Calculated results with some random noise added

sinoite (Si<sub>2</sub>N<sub>2</sub>O), F-F pair (F<sub>O</sub>–F<sub>O</sub>) | approximate HSE06 hybrid DFT | ε(0/-2) − E<sub>v</sub> 5.02 eV